Estimated by a model fitted to DFT

4H-SiC in P63mc, Sb on C's site next to Sc on Si's site; surrogate HSE06; neutral complex dissociation energy 3.31 eV